1. Ge(SeO3)2 (Pa-3, #205), H interstitial defect: ML-r2SCAN with HSE06 band edges (remark: further charges may be stable) (+/0) CTL above the VBM 3.4 eV
2. Sr3WO6 (R-3, #148), H interstitial defect: ML-DD-RSH-CAM (remark: further charges may be stable) (+/0) CTL above the VBM 4.8 eV
3. LaCuHf2N4 (Cmcm), Ca on Cu's site: ML-HSE06 hybrid DFT (remark: further charges may be stable) (+/0) CTL above the VBM 1.0 eV
4. CdGaAlS4 (I-4, #82), Si-for-Ga substitution: ML-HSE06 hybrid DFT (remark: further charges may be stable) (+/0) CTL above the VBM 3.4 eV